Machine-learning estimates, not calculations

| Formula | Functional | Remark | Work of separation [J/m²] |
|---|---|---|---|
| I4/m Ba2CaWO6(110) on P4/nmm AgLaOS(001) | ML-estimated r2SCAN+rVV10 | - | 1.36 |
| orthorhombic SrCaGe(001) covered by trigonal CaMg$_{2}$Bi$_{2}$(0001) | ML-estimated r2SCAN+rVV10 | - | 1.23 |
| β-TeO$_{3}$(0001) covered by orthorhombic FeAl$_{3}$Si$_{2}$(110) | ML-estimated r2SCAN+rVV10 | this method failed a lab check: work of separation | 5.51 |
| cubic PbS(100) covered by tetragonal ZnF$_{2}$(100) | ML-estimated r2SCAN+rVV10 | - | 0.39 |
| Ti-terminated Ti$_{2}$GaC(0001) (211 MAX type) with a CuPd(110) overlayer | ML-estimated r2SCAN+rVV10 | this method has passed no lab check, and failed one on pairs that react | 4.73 |
| hexagonal MoN(10$\bar{1}$1) covered by hexagonal YGa$_{2}$(10$\bar{1}$1) | ML-estimated r2SCAN+rVV10 | - | 3.11 |
| SiO$_{2}$(100) (P4$_{1}$2$_{1}$2) covered by hexagonal LiPd(10$\bar{1}$0) | ML-estimated r2SCAN+rVV10 | this method failed a lab check: work of separation | 2.81 |
| P63/mmc Hf3Al3C5(0001) on Cmcm LaRh(001) | ML-estimated r2SCAN+rVV10 | - | 2.77 |
| cubic LaN(100) covered by orthorhombic IrSi(011) | ML-estimated r2SCAN+rVV10 | this method failed a lab check: work of separation | 2.26 |
| Fm-3m PtIn2(111) on I41/amd WB(001) | ML-estimated r2SCAN+rVV10 | - | 2.03 |
| tetragonal FeNi(100) covered by NaTl-type LiGa(111) | ML-estimated r2SCAN+rVV10 | - | 2.43 |
| orthorhombic LaAsTe(100) covered by hexagonal Pd$_{2}$Si(10$\bar{1}$0) | ML-estimated r2SCAN+rVV10 | this method failed a lab check: work of separation | 1.29 |
| Amm2 La4O4Se3(100) on R-3m RbTmS2(0001) | ML-estimated r2SCAN+rVV10 | - | 0.59 |
| P4/nmm ZrS(001) on P63/mmc Pm(0001) | ML-estimated r2SCAN+rVV10 | - | 1.68 |
| trigonal Sm$_{2}$O$_{2}$S(0001) covered by α-Ti$_{3}$SiC$_{2}$(0001) | ML-estimated r2SCAN+rVV10 | this method failed a lab check: work of separation | 2.85 |
| hexagonal LaZn$_{5}$(0001) covered by L12 Ni$_{3}$Si(111) | ML-estimated r2SCAN+rVV10 | - | 3.15 |
| tetragonal BiOCl(001) covered by half-Heusler ZrCoBi(100) | ML-estimated r2SCAN+rVV10 | - | 0.73 |
| cubic Laves phase PrPt$_{2}$(100) covered by monoclinic Hf$_{2}$Te(001) | ML-estimated r2SCAN+rVV10 | - | 1.97 |
| P63/mcm Ti5Si3(10-11) on Fd-3m HfMo2(110) | ML-estimated r2SCAN+rVV10 | - | 4.59 |
| P6/mmm MgB2(10-11) on Fd-3m NdMg2(110) | ML-estimated r2SCAN+rVV10 | - | 2.29 |
| TiSi$_{2}$(010) (Fddd) covered by cubic Laves phase ScNi$_{2}$(111) | ML-estimated r2SCAN+rVV10 | - | 4.61 |
| P4132 Nb3Al2C(110) on P4/mcc NbTe4(100) | ML-estimated r2SCAN+rVV10 | - | 1.75 |
| Pm-3m TmTl(110) on Cmcm NiB(111) | ML-estimated r2SCAN+rVV10 | - | 2.83 |
| Sr(111) on WSi2(110) (molybdenum disilicide structure) | ML-estimated r2SCAN+rVV10 | this method has passed no lab check, and failed one on pairs that react | 1.82 |
| cubic CaF$_{2}$(111) covered by NaCl-type LaBi(100) | ML-estimated r2SCAN+rVV10 | this method failed a lab check: work of separation | 0.48 |
| cubic Ar(110) covered by cubic Nb$_{3}$Pt(110) | ML-estimated r2SCAN+rVV10 | this method failed a lab check: work of separation | 0.29 |
| C2/m CuAl(001) on P6/mmm SrAg5(0001) | ML-estimated r2SCAN+rVV10 | - | 2.19 |
| P6322 BaAl2O4(0001) on R-3c LaAlO3(0001) | ML-estimated r2SCAN+rVV10 | - | 1.9 |
| tetragonal Ir$_{3}$Si(110) covered by cubic Laves phase ZrW$_{2}$(110) | ML-estimated r2SCAN+rVV10 | - | 6.64 |
| rhombohedral SrSn$_{2}$As$_{2}$(0001) covered by hexagonal HfB$_{2}$(0001) | ML-estimated r2SCAN+rVV10 | - | 1.93 |
| orthorhombic Ni$_{2}$Ge(101) covered by rock-salt InTe(111) | ML-estimated r2SCAN+rVV10 | - | 1.72 |
| cubic PdCu$_{3}$(100) covered by cubic MgAg(100) | ML-estimated r2SCAN+rVV10 | - | 2.74 |